ML-r2SCAN+rVV10 gives monolayer GaTe on Ti3C2Cl2 an unrelaxed interfacial cleavage energy of 0.2 J m⁻². ML-r2SCAN predicts that ThFeCoGe2 [I-4m2] has a r2SCAN plasma frequency of 2.3 eV. ML-r2SCAN+rVV10 gives amorphous 63.8TiO2-29.8HfO2-6.4Ta2O5 (mol%) (remark: a learned potential made the glass) a modulus of elasticity of 125 GPa. ML-r2SCAN predicts that Sc10Np3Te3 [P-4m2] has an estimated VBM–CBM gap of 0.0 eV. ML-r2SCAN+rVV10 gives Cu2TiTe3(10-1) surface [C2/c] a work function φ of 4.8 eV. an ML model of the study of adsorption in HSE06 (starting from r2SCAN's structures) predicts that the (110) surface of Zn8TeSe7 [F-43m] has a ΔE_ads(OH) at the HSE06 level of 1.4 eV. ML-r2SCAN+rVV10 gives monolayer PdS2 on Td-MoTe2 an unrelaxed interfacial cleavage energy of 0.3 J m⁻². ML-r2SCAN gives SrInAlSe4(221) surface [P4/nbm] an ionization energy of 5.8 eV. ML-r2SCAN gives YAl3S6 [P31m] an estimated VBM–CBM gap of 2.3 eV. ML-r2SCAN predicts that Rb9Pu6U3Ti2Te20Se8 [C2/m] has a bulk modulus K of 24 GPa. ML-r2SCAN predicts that crystalline Ni3AlN4 on top of HfO2, with 4.5 O/nm² at the interface (remark: a learned potential made the glass) has a work of separation with slabs frozen at the interface geometry of 3.5 J m⁻². ML-HSE06 gives TlY(SeO4)2 [R-3] an estimated VBM–CBM gap of 5.7 eV. ML-r2SCAN+rVV10 with HSE06 band edges gives Ir(111) on Si2N2O(110) (sinoite structure) an n-type Schottky barrier height of 4.6 eV. ML-r2SCAN+rVV10 gives La2Sn2O5 [Pmma] an effective mass (holes) of 1.2 mₑ. ML-HSE06 predicts that a-Ga37Ge6Te57 (remark: a learned potential made the glass) has an estimated band gap excluding tail states of 1.7 eV. ML-r2SCAN predicts that Li3Ag9F16 [P1] has an effective mass of electrons of 13 mₑ. ML-r2SCAN+rVV10 gives a-Si0.31Al0.29B0.29La0.11O0.916N0.493 (remark: a learned potential made the glass) an E_form of -2.3 eV per atom. ML-r2SCAN with HSE06 band edges gives the diamond(110)–Nb3In interface (remark: this method failed a lab check) an n-type Schottky barrier height of 4.4 eV. ML-r2SCAN with HSE06 band edges gives N-site Hf (HfN) in Mg3WN4 [Pmn21] (remark: further charges may be stable) a (0/-1) thermodynamic transition level above the valence band edge of 3.7 eV. ML-r2SCAN+rVV10 predicts that monolayer SnO on CoSi2(110) has an unrelaxed interfacial cleavage energy of 1.4 J m⁻². ML-r2SCAN+rVV10 with HSE06 band edges predicts that P42/mnm GeO2(100)/R-3c LaAlO3(11-20) has a valence band offset of the film with respect to the substrate of 0.0 eV. ML-r2SCAN predicts that a dilute Zn solute in Nb [Im-3m] has a ΔH_sol (elemental solute reference) of -0.1 eV. ML-HSE06 gives Ge2VO6 [C2/c] an estimated VBM–CBM gap of 2.8 eV. ML-r2SCAN predicts that GeTePbWO9 [C2/c] has an estimated VBM–CBM gap of 3.0 eV.